Output of a DFT surrogate (not calculations):

## CsBa2SrDyGa2Se8 [P-1]
ML-HSE results
remark: 4f levels left out
estimated E_gap: 2.84 eV

## monolayer MoSSe (S side down) on ZrC(100)
ML-r2SCAN+rVV10 results
unrelaxed work of separation W_sep: 0.64 J/m^2

## cubic InAs(110)/cubic SrS(100) interface
ML-r2SCAN+rVV10 results
remark: this method failed a lab check
work of separation (WoS): 0.36 J/m^2

## Se-Si-Ga glass (17 at.% Si and 7 at.% Ga, balance Se)
an ML model of a learned potential results
density ρ: 3.65 g cm⁻³